Approximate values: calculated results with some random noise added.

Applied to the GaAs0.625P0.375–AlAs0.6875P0.3125 heterointerface on a (001) AlAs0.6875P0.3125 substrate, approximate HSE06 + spin-orbit coupling gives the VBO (GaAs0.625P0.375 − AlAs0.6875P0.3125) as 0.5 eV.
In this work, the VBO (Si0.5Ge0.5 − Si0.09375Ge0.90625) for the Si0.5Ge0.5–Si0.09375Ge0.90625 heterointerface on a (001) Si0.90625Ge0.09375 substrate at the approximate HSE06 + spin-orbit coupling level is -0.41 eV.
This section concerns Al0.4375Ga0.5625As/In0.25Al0.5625Ga0.1875As on GaAs(001), whose VBO (Al0.4375Ga0.5625As − In0.25Al0.5625Ga0.1875As) in approximate HSE06 + spin-orbit coupling is -0.03 eV.
Based on approximate HSE06 + spin-orbit coupling, the VBO (CdS − Zn0.6875Cd0.3125Se) for the CdS–Zn0.6875Cd0.3125Se heterointerface on a (001) Zn0.6875Cd0.3125Se substrate is estimated at about -0.7 eV.
The VBO (In0.75Al0.25As0.4375P0.5625 − InP) obtained with approximate HSE06 + spin-orbit coupling for In0.75Al0.25As0.4375P0.5625/InP on InP(001) is about -0.05 eV.
Going by approximate HSE06 + spin-orbit coupling, the VBO (Hg0.0625Mg0.9375S0.1875Te0.8125 − Hg0.5Zn0.5Te) for the Hg0.0625Mg0.9375S0.1875Te0.8125–Hg0.5Zn0.5Te heterointerface on a (001) Hg0.5Zn0.5Te substrate should be -0.88 eV.
[approximate HSE06 + spin-orbit coupling] The VBO (InAs0.125P0.875 − InAs0.4375P0.5625) for InAs0.125P0.875/InAs0.4375P0.5625 on InAs0.125P0.875(001) is about -0.01 eV.
Note that the approximate dielectric-dependent hybrid + spin-orbit coupling VBO (β-Al1.5Ga0.5O3 − β-Al0.75Ga1.25O3) for the β-Al1.5Ga0.5O3–β-Al0.75Ga1.25O3 heterointerface on a (−201) β-Al1.5Ga0.5O3 substrate (remark: this method failed a lab check: barrier for holes) is -0.29 eV.
With exchange and correlation described by approximate dielectric-dependent hybrid + spin-orbit coupling, the VBO (β-Al0.25Ga1.75O3 − β-In0.25Ga1.75O3) for the β-Al0.25Ga1.75O3–β-In0.25Ga1.75O3 heterointerface on a (010) β-Al0.5Ga1.5O3 substrate (remark: this method failed a lab check: barrier for holes) is about 0.02 eV.
For the VBO (β-Ga2O3 − β-Al0.5In0.25Ga1.25O3) for the β-Ga2O3–β-Al0.5In0.25Ga1.25O3 heterointerface on a (010) β-Ga2O3 substrate (remark: this method failed a lab check: barrier for holes), the approximate dielectric-dependent hybrid + spin-orbit coupling value is about -0.28 eV.
Using approximate HSE06 + spin-orbit coupling, we find that the VBO (In0.8125Al0.1875As0.6875P0.3125 − InAs) for the In0.8125Al0.1875As0.6875P0.3125–InAs heterointerface on a (001) InAs substrate is -0.14 eV.
Approximate HSE06 + spin-orbit coupling | the MgS0.3125Te0.6875–ZnTe heterointerface on a (001) GaSb substrate | VBO (MgS0.3125Te0.6875 − ZnTe) | -0.71 eV
Density functional theory with approximate HSE06 + spin-orbit coupling puts the VBO (AlAs0.6875Sb0.3125 − InP) for the AlAs0.6875Sb0.3125–InP heterointerface on a (001) InP substrate at 0.2 eV.
Q: What is the approximate HSE06 + spin-orbit coupling VBO (In0.5Al0.5P − Al0.375Ga0.625As) for the In0.5Al0.5P–Al0.375Ga0.625As heterointerface on a (001) GaAs substrate? A: about -0.58 eV.
The predicted VBO (In0.75Ga0.25As0.8125Sb0.1875 − In0.625Al0.375As) for In0.75Ga0.25As0.8125Sb0.1875/In0.625Al0.375As on InP(001), using approximate HSE06 + spin-orbit coupling, is 0.33 eV.
